Surrogate-model predictions

Compound	Functional	Remark	W_sep [J/m²]
NdOCl(001)/InGaP2(001) [zincblende (100)] stack	estimated r²SCAN+rVV10	-	0.5
Be(10-10)/TaS2(0001) stack	estimated r²SCAN+rVV10	-	1.3
R-3m RbLuS2(10-11) on I4/mmm BaO2(001)	estimated r²SCAN+rVV10	-	0.3
Ir3Si(001)/La2Sn2O7(100) stack	estimated r²SCAN+rVV10	this method failed a lab check: work of separation	2.1
NbSi2(0001)/SrS(100) stack	estimated r²SCAN+rVV10	this method failed a lab check: work of separation	1.1
R-3m Sr3V2O8(0001) on Fm-3m ZrO2(111)	estimated r²SCAN+rVV10	-	0.5
Rh(111)/BaPdS2(010) stack	estimated r²SCAN+rVV10	this method failed a lab check: work of separation	1.7
I41/amd YSi2(001) on Pm-3m RbAu(100)	estimated r²SCAN+rVV10	this method failed a lab check: work of separation	1.5
I4/mcm Nb5Si3(110) on I41md NbAs(001)	estimated r²SCAN+rVV10	-	5.1
Cu(111)/rock salt-type NaCl(110)	estimated r²SCAN+rVV10	this method failed a lab check: a work of adhesion's change between two substrates	0.6
CuAu(001)/AlSb(110) stack	estimated r²SCAN+rVV10	this method failed a lab check: work of separation	2
Ac(100)/Sr3Ti2O7(001) stack	estimated r²SCAN+rVV10	this method failed a lab check: work of separation	1.5
Ba2BiSbO6(10-14)/CdSnAs2(110) stack	estimated r²SCAN+rVV10	-	0.7
HfB2(0001)/Ru(10-10) stack	estimated r²SCAN+rVV10	-	6.1
ZrNi3(10-10)/α-W(111) stack	estimated r²SCAN+rVV10	-	4.5
Cmce CoGe2(111) on P-3m1 Ag2BaS2(0001)	estimated r²SCAN+rVV10	this method failed a lab check: work of separation	1